Estimated by a model fitted to DFT

We ran surrogate r2SCAN+rVV10 on Pm-3m ZrRh3(110) on Fd-3m Mg2GeO4(110) (remark: this method failed a lab check: work of separation) and found that its separation work is 2.7 J/m2. We ran surrogate r2SCAN+rVV10 on a film of cubic cadmium telluride (110) on tetragonal copper aluminum diselenide (110) and found that its separation work is 0.4 J/m2. When Pm-3m LaMg(100) on F-43m InP(100) is calculated with surrogate r2SCAN+rVV10 (remark: this method failed a lab check: work of separation), the separation work is 2.9 J/m2. We ran surrogate r2SCAN+rVV10 on a film of pyrochlore lanthanum zirconate (110) on cubic aluminum antimonide (110) and found that its separation work is 0.7 J/m2. We ran surrogate r2SCAN+rVV10 on a film of tetragonal trinickel phosphide (110) on cubic TiRu(100) and found that its separation work is 4.6 J/m2. When a film of β′-TaRu(111) on antiperovskite Ti3InN(100) is calculated with surrogate r2SCAN+rVV10, the separation work is 4.1 J/m2. We ran surrogate r2SCAN+rVV10 on a film of tetragonal niobium phosphide (101) on orthorhombic BaPd(010) and found that its separation work is 2 J/m2. We ran surrogate r2SCAN+rVV10 on a film of D8m pentavanadium trisilicide (100) on cubic ScPt(110) and found that its separation work is 3.4 J/m2. We ran surrogate r2SCAN+rVV10 on a film of cubic Sc3InN(110) on tetragonal Ga2AsP(112) [zincblende (110)] (remark: this method failed a lab check: work of separation) and found that its separation work is 1.9 J/m2. When a film of rhombohedral HgIn(01-12) on rhombohedral strontium nitride iodide (10-14) is calculated with surrogate r2SCAN+rVV10 (remark: this method failed a lab check: work of separation), the separation work is 0.8 J/m2. When a film of cubic YMg(100) on rock-salt terbium nitride (100) is calculated with surrogate r2SCAN+rVV10 (remark: this method failed a lab check: work of separation), the separation work is 2.1 J/m2. When a film of cubic barium magnesium tungstate (111) on spinel magnesium orthogermanate (111) is calculated with surrogate r2SCAN+rVV10, the separation work is 3 J/m2. We ran surrogate r2SCAN+rVV10 on a film of tetragonal zirconium trialuminide (101) on tetragonal Mn2Au(001) and found that its separation work is 3.1 J/m2. We ran surrogate r2SCAN+rVV10 on a film of rhombohedral boron subphosphide (0001) on rhombohedral lanthanum aluminate (0001) and found that its separation work is 2.3 J/m2. When the CuAu(101)–potassium bromide (110) (rock salt structure) interface is calculated with surrogate r2SCAN+rVV10 (remark: this method failed a lab check: a work of adhesion's change between two substrates), the ideal work of separation (W_sep) is 0.5 J/m2. We ran surrogate r2SCAN+rVV10 on P6/mmm TiB2(0001) on P63/mmc Cr2AlC(0001) and found that its separation work is 5.9 J/m2.